ML-r2SCAN+U predicts that orthorhombic RuAl<sub>2</sub>TeO<sub>8</sub> (space group Cmmm) has a mean electron effective mass of 6 m_e.

ML-r2SCAN+rVV10 gives monoclinic NaLuGeSe<sub>3</sub> (space group P2<sub>1</sub>/m) a mean electron effective mass of 0.4 m_e.

ML-r2SCAN meta-GGA predicts that SrCdGa4O8 (space group Imm2) has a mean electron effective mass of 0.3 m_e.

ML-r2SCAN meta-GGA predicts that monoclinic MgAl<sub>2</sub>TeS<sub>6</sub> (space group C2/c) has a mean electron effective mass of 1.0 m_e.

ML-r2SCAN+rVV10 gives trigonal Sr<sub>3</sub>Ca<sub>6</sub>SiSb<sub>2</sub>N<sub>2</sub> (space group P-3m1) a mean electron effective mass of 0.3 m_e.

ML-r2SCAN+rVV10 predicts that Mg2HfSe4 (space group P4122) has a mean electron effective mass of 0.6 m_e.

ML-r2SCAN meta-GGA gives Pu2Au4S9O3 (space group P1) a mean electron effective mass of 8 m_e.

ML-r2SCAN meta-GGA gives rhombohedral Cd<sub>3</sub>IrO<sub>6</sub> (space group R-3c) a mean electron effective mass of 3 m_e.

ML-r2SCAN+rVV10 gives cubic Fr<sub>2</sub>TcBr<sub>6</sub> (space group Fm-3m) a mean electron effective mass of 3 m_e.

ML-r2SCAN+rVV10 predicts that trigonal Nb<sub>3</sub>SIBr<sub>6</sub> (space group P3m1) has a mean electron effective mass of 3 m_e.

ML-r2SCAN meta-GGA predicts that tetragonal Ag<sub>2</sub>ScInSe<sub>4</sub> (space group I-4) has a mean electron effective mass of 0.3 m_e.

ML-r2SCAN+rVV10 predicts that triclinic C<sub>5</sub>H<sub>15</sub>NbO<sub>6</sub>P<sub>2</sub> (space group P-1) has a mean electron effective mass of 19 m_e.

ML-r2SCAN meta-GGA gives rhombohedral Zn<sub>3</sub>B<sub>7</sub>O<sub>13</sub>F (space group R3c) a mean electron effective mass of 0.6 m_e.

ML-r2SCAN+rVV10 gives monoclinic C<sub>8</sub>H<sub>12</sub>N<sub>2</sub>O<sub>4</sub> (space group P2<sub>1</sub>/c) a mean electron effective mass of 5 m_e.

ML-r2SCAN+U gives PbCoSrF6 (space group P-31c) a mean electron effective mass of 33 m_e.

ML-r2SCAN+U gives monoclinic K<sub>4</sub>CoS<sub>4</sub>O<sub>15</sub> (space group P2<sub>1</sub>) a mean electron effective mass of 48 m_e.

ML-r2SCAN+U gives monoclinic Sr<sub>6</sub>Zr<sub>2</sub>VO<sub>11</sub> (space group Pm) a mean electron effective mass of 0.8 m_e.

ML-r2SCAN+rVV10 gives As2Te2S (space group R-3m) a mean electron effective mass of 0.14 m_e.

ML-r2SCAN meta-GGA predicts that orthorhombic ScInMoO<sub>6</sub> (space group Pbcn) has a mean electron effective mass of 1.7 m_e.

ML-r2SCAN meta-GGA predicts that Ag2CuZnF6 (space group P21/c) has a mean electron effective mass of 15 m_e.

ML-r2SCAN+rVV10 gives orthorhombic PbYCuSe<sub>3</sub> (space group Cmcm) a mean electron effective mass of 0.5 m_e.

ML-r2SCAN+rVV10 predicts that tetragonal Rb<sub>2</sub>PtI<sub>2</sub>Br<sub>4</sub> (space group I4/mmm) has a mean electron effective mass of 0.3 m_e.

ML-r2SCAN+rVV10 gives tetragonal RhGa<sub>4</sub>AlTe<sub>8</sub> (space group P-42m) a mean electron effective mass of 0.4 m_e.

ML-r2SCAN+U gives monoclinic CrSr<sub>2</sub>O<sub>5</sub> (space group Cc) a mean electron effective mass of 15 m_e.

ML-r2SCAN+rVV10 predicts that H27C24S2N12Cl (space group P-1) has a mean electron effective mass of 8 m_e.

ML-r2SCAN+rVV10 predicts that C2H8Ta4O6Zn (space group P-1) has a mean electron effective mass of 1.9 m_e.

ML-r2SCAN+U predicts that monoclinic Ca<sub>2</sub>TiPtO<sub>6</sub> (space group P2<sub>1</sub>/c) has a mean electron effective mass of 0.6 m_e.

ML-r2SCAN+U predicts that rhombohedral K<sub>2</sub>Fe(SeO<sub>3</sub>)<sub>2</sub> (space group R-3m) has a mean electron effective mass of 5 m_e.

ML-r2SCAN+U predicts that triclinic CaTa<sub>4</sub>O<sub>4</sub>(PO<sub>4</sub>)<sub>4</sub> (space group P-1) has a mean electron effective mass of 3 m_e.

ML-r2SCAN+rVV10 gives orthorhombic CsYCdSe<sub>3</sub> (space group Cmcm) a mean electron effective mass of 0.6 m_e.

ML-r2SCAN meta-GGA predicts that orthorhombic CsRbCa<sub>2</sub>Mo<sub>4</sub>Cl<sub>2</sub>O<sub>22</sub> (space group Pnma) has a mean electron effective mass of 14 m_e.

ML-r2SCAN+rVV10 gives orthorhombic K<sub>2</sub>BaMgSb<sub>2</sub> (space group Pmc2<sub>1</sub>) a mean electron effective mass of 0.3 m_e.